# Values estimated by a neural network for materials that may not exist (not calculations)

Within ML-r2SCAN+U, the (001) surface of NaY2RuO6 (P21/c) (from the bulk band edges) is found to have an E<sub>vac</sub> − E<sub>VBM</sub> of 3.86 eV. Pr<sub>2</sub>PdO<sub>4</sub>(0 4 1) (Cmce) (from the bulk band edges) was studied in ML-r²SCAN (remark: 4f levels left out), where its E<sub>vac</sub> − E<sub>VBM</sub> equals 4.70 eV. SrMnSbF(1 0 0) (P4/nmm) (from the bulk band edges) was studied in ML-r²SCAN, where its E<sub>vac</sub> − E<sub>VBM</sub> equals 3.58 eV. BaSr<sub>2</sub>Co<sub>2</sub>Bi<sub>2</sub>S<sub>2</sub>O<sub>14</sub>(0 1 -1) (P-1) (from the bulk band edges) was studied in ML-r2SCAN+U, where its E<sub>vac</sub> − E<sub>VBM</sub> equals 5.43 eV. Rb<sub>2</sub>AgCl<sub>3</sub>(1 0 0) (Pnma) (from the bulk band edges) was studied in ML-r2SCAN+rVV10, where its E<sub>vac</sub> − E<sub>VBM</sub> equals 5.38 eV. Sr<sub>2</sub>H<sub>3</sub>Br(0001) (P-3m1) (from the bulk band edges) was studied in ML-r²SCAN, where its E<sub>vac</sub> − E<sub>VBM</sub> equals 4.97 eV. Within ML-HSE06, CuTaO<sub>3</sub>(02-21) (R-3c) (from the bulk band edges) is found to have an E<sub>vac</sub> − E<sub>VBM</sub> of 6.12 eV. Within ML-r²SCAN, Ti<sub>3</sub>N<sub>4</sub>(1 0 0) (C2/m) (from the bulk band edges) is found to have an E<sub>vac</sub> − E<sub>VBM</sub> of 5.06 eV. SmI<sub>3</sub>(0 2 1) (Cmcm) (from the bulk band edges) was studied in ML-r2SCAN+rVV10 (remark: 4f levels left out), where its E<sub>vac</sub> − E<sub>VBM</sub> equals 6.32 eV. The (110) surface of SnSi (F-43m) (from the bulk band edges) was studied in ML-r²SCAN, where its E<sub>vac</sub> − E<sub>VBM</sub> equals 4.79 eV. Within ML-HSE06, RaLa<sub>2</sub>PdO<sub>5</sub>(1 0 0) (P4/mbm) (from the bulk band edges) is found to have an E<sub>vac</sub> − E<sub>VBM</sub> of 3.64 eV. Within ML-r²SCAN, Ca<sub>2</sub>ScTaO<sub>6</sub>(2 0 -3) (P2<sub>1</sub>/m) (from the bulk band edges) is found to have an E<sub>vac</sub> − E<sub>VBM</sub> of 5.91 eV.